1. bismuth indate (010) (Pna2₁) covered by AlInAs₂(112) (P4̄m2) [zincblende (110)]: ML-r2SCAN+rVV10 with HSE06 band edges barrier height for holes going from AlInAs₂ to BiInO₃ 1.8 eV
2. R-3m Ba2PCl(0001) on Fm-3m NaF(100): ML-r2SCAN+rVV10 with HSE06 band edges barrier height for holes going from Ba₂PCl to NaF 4.8 eV
3. Fm-3m SrF2(110) on Immm RbO(011): ML-r2SCAN+rVV10 with HSE06 band edges barrier height for holes going from SrF₂ to RbO -5.2 eV
4. barium orthotitanate (001) (P2₁/c) covered by magnesium heptaboride (011) (Imma): ML-r2SCAN+rVV10 with HSE06 band edges barrier height for holes going from MgB₇ to Ba₂TiO₄ 2.4 eV
5. P42/nmc HfO2(100) on I4/mcm SrS2(112): ML-r2SCAN+rVV10 with HSE06 band edges barrier height for holes going from HfO₂ to SrS₂ -3.2 eV
6. silver aluminum telluride (110) (I4̄2d) covered by lutetium oxide (110) (Ia3̄): ML-r2SCAN+rVV10 with HSE06 band edges barrier height for holes going from Lu₂O₃ to AgAlTe₂ -2.3 eV
7. I4/mmm Bi2O2Te(112) on Cmc21 Sr2Nb2O7(010): ML-r2SCAN+rVV10 with HSE06 band edges barrier height for holes going from Bi₂O₂Te to Sr₂Nb₂O₇ 3.3 eV
8. scandium borate (101̄4) (R3̄c) covered by disilicon dinitride oxide (100) (Cmc2₁): ML-r2SCAN+rVV10 with HSE06 band edges barrier height for holes going from Si₂N₂O to ScBO₃ 0.9 eV
9. tin dioxide (101) (P4₂/mnm) covered by beryllium telluride (110) (F4̄3m): ML-r2SCAN+rVV10 with HSE06 band edges barrier height for holes going from BeTe to SnO₂ 2.8 eV
10. yttrium orthoaluminate (100) (Pnma) covered by hafnium oxide (101̄) (P2₁/c): ML-r2SCAN+rVV10 with HSE06 band edges barrier height for holes going from HfO₂ to YAlO₃ 0.8 eV
11. arsenic telluride (001) (C2/m) covered by RbNdO₂(101̄4) (R3̄m): ML-r2SCAN+rVV10 with HSE06 band edges (remark: 4f levels left out) barrier height for holes going from RbNdO₂ to As₂Te₃ -1.6 eV
12. molybdenum disulfide (0001) (P6₃/mmc) covered by titanium disulfide (0001) (P3̄m1): ML-r2SCAN+rVV10 with HSE06 band edges barrier height for holes going from TiS₂ to MoS₂ -0.1 eV